Surrogate-model predictions

{"formula": "In6WO12(0001) on a GaS(0001) substrate", "xc": "ML-predicted r2SCAN+rVV10", "work of separation W_sep [J/m2]": 0.34}
{"formula": "P-3m1 Co2AlSi2(01-11) on R-3m CdCl2(0001)", "xc": "ML-predicted r2SCAN+rVV10", "remark": "this method failed a lab check: work of separation", "work of separation W_sep [J/m2]": 0.26}
{"formula": "Th(100) on a TaSe3(10-2) substrate", "xc": "ML-predicted r2SCAN+rVV10", "work of separation W_sep [J/m2]": 2.83}
{"formula": "As(0001) on a Bi2Te3(0001) substrate", "xc": "ML-predicted r2SCAN+rVV10", "remark": "this method failed a lab check: work of separation", "work of separation W_sep [J/m2]": 0.26}